ML estimates for possibly hypothetical materials (not simulated directly).

ML-r2SCAN and HSE06 run on Sr2MgZnSb2F2 (P-4m2) finished: low-frequency dielectric constant = 15.5
ML-r2SCAN run on GeCrNpS4 (Imma, No. 74) finished: CBM effective mass = 2.9 m_e
ML-HSE06 run on NbFr2SiI4F4 (Ibam, No. 72) finished: predicted band gap = 2.53 eV
ML-PBEsol run on TcTa2O7(100) surface (I-4m2, No. 119) finished: IP = 5.82 eV
ML-r2SCAN+rVV10 with HSE06 band edges run on I4mm Pb2ZrTiO6(100) [perovskite (110)] covered by Pbcn AlTaO4(010) finished: valence band offset Ev(AlTaO4) − Ev(Pb2ZrTiO6) = -0.93 eV
ML-r2SCAN+rVV10 run on amorphous Zn53In35Ga12 oxide (remark: a learned potential made the glass) finished: density = 6.07 g/cm3
ML-r2SCAN+rVV10 with HSE06 band edges run on Pnnm FeSe2(101) covered by Fm-3m HfC(100) (remark: this method failed a lab check) finished: barrier height ΦBn = 0.92 eV
ML-r2SCAN+rVV10 run on non-crystalline Zr17Ti12.6In4.4O65.9 (remark: a learned potential made the glass) finished: ΔEf = -3.35 eV/atom
ML-r2SCAN run on GdBiO3 (R3c) finished: directionally averaged lattice thermal conductivity κl at room temperature for a monoisotopic composition (Peierls–Boltzmann equation, r2SCAN) = 3.17 W m-1 K-1
ML-HSE06 + spin-orbit coupling run on InGaAs (81.25% In)–AlAs0.1875P0.625Sb0.1875 heterointerface (substrate: GaAs(110)) (remark: this method failed a lab check) finished: conduction band offset Ec(AlAs0.1875P0.625Sb0.1875) − Ec(In0.8125Ga0.1875As) = 0.44 eV
ML-r2SCAN run on amorphous Ge39Se29S32 (remark: a learned potential made the glass) finished: low-frequency dielectric constant = 10.5
ML-r2SCAN+rVV10 run on Sr5Cd2Sb5F (Cmcm), F and Sr on each other's sites, charge: 0 finished: energy cost of swapping two nearby atoms = 3.63 eV